About these data: all values are estimated by a machine-learned model of the named method and are neither calculated nor measured. Some random noise has been added.

With ML-estimated r2SCAN+rVV10, the work of separation (relaxed separated slabs minus the joined interface, per unit area, with the impurity on its preferred side) for Sb (0001) on X1 oxyorthosilicate-structured La2SiO5 (100) with 2.00 ML of F trapped beneath the film (remark: this method failed a lab check: a work of adhesion's change between two substrates) is 1.15 J/m^2.
If you need the interface segregation energy (lowest-energy interface site minus semiconductor bulk site) for Ga substituting for Ge at the junction of LaPt2 (relaxed from COD 1523578) and Ge (111) (remark: an idealized interface), ML-estimated r²SCAN gives -0.7 eV.
Going by ML-estimated HSE06, the binding energy Eb (positive means attraction) for neutral pair from neutral constituents for the complex formed by the Mo interstitial and the vanadium interstitial in cubic zinc sulfide should be 3.3 eV.
Entry for the complex formed by an Al interstitial and an Ag dopant on a Ge site (Al$_{\mathrm{i}}$–Ag$_{\mathrm{Ge}}$) in zinc-blende Si$_{0.5}$Ge$_{0.5}$ (No. 216, an ordered alloy): ML-estimated HSE06 binding energy (positive if they attract) (between neutral defects) = 3.0 eV.
Turning to Ni on Ge's site next to Zr on Ge's site in diamond-cubic Ge (Fd-3m), the ML-estimated HSE06 binding energy (positive if they attract) (between neutral defects) amounts to about 1.6 eV.
Applied to interstitial Nb trapped by a monovacancy with two Bi substituted in its first shell in elemental silicon (remark: all defects neutral), ML-estimated HSE06 gives the stepwise interstitial binding energy as 2.10 eV.
Estimated relaxed separation work for a film of Ag (001) on Al-ended 211 MAX-structured Ti2AlN (0001) with 2.2e14 Si atoms per square centimetre at the interface (remark: this method has passed no lab check, and failed one on pairs that react) (ML-estimated r2SCAN+rVV10): 2.36 J/m^2.
For substitutional platinum paired with an interstitial chromium atom (Pt_Si–Cr_i) in diamond cubic Si (Fd-3m), the ML-estimated HSE06 association energy (energy released on pairing) for neutral defects is 1.7 eV.
Result for the vacancy–calcium complex (V$_{\mathrm{Be}}$–Ca$_{\mathrm{Be}}$) in wurtzite beryllium oxide, ML-estimated HSE06 level, complex binding energy (energy released on pairing) for neutral pair from neutral constituents: 1.4 eV.
If ML-estimated HSE06 is used for Co_Ga–Be_Ga in GaP, the resulting association energy (neutral defects, positive if bound) is about 0.0 eV.
With ML-estimated r²SCAN, the bulk-to-interface transfer energy (dopant energy at the best interface site minus that in the semiconductor) for the Na_i defect at the interface that Ge (001) forms with FeGe (FeSi type) (remark: an idealized interface) is -2.0 eV.
Result for a complex of one vacancy and two B and one As on adjoining lattice sites in diamond-cubic Ge (Fd-3m), ML-estimated HSE06 level, total binding energy (neutral cluster relative to all its separate neutral parts, positive if bound): 1.7 eV.
For reference, the ML-estimated r²SCAN interface segregation energy for an interstitial Nb atom at the junction of GdSi2 and Ge (111) (remark: an idealized interface) is -2.8 eV.
If ML-estimated r²SCAN is used for an interface between IrSn and Si (001) containing a single W interstitial (remark: an idealized interface), the resulting best-site segregation energy is -2.2 eV.
Question: For the interface between Ag (001) and molybdenum disilicide-structured WSi2 (001) containing B at a dose of 2.2e14 cm^-2 (remark: not checked against measurements), what is the relaxed separation energy per unit area in ML-estimated r²SCAN? Answer: about 1.6 J/m^2.
